Surrogate-model predictions for real and hypothetical materials

an ML model of a dielectric-dependent hybrid + spin-orbit coupling run on BaSnO3/YInO3 on SrSnO3(001) (remark: this method failed a lab check) finished: conduction band offset of YInO3 with respect to BaSnO3 = 2.07 eV